Au2Co5Si3 in Pm; ML-r²SCAN; estimated band gap 0.0 eV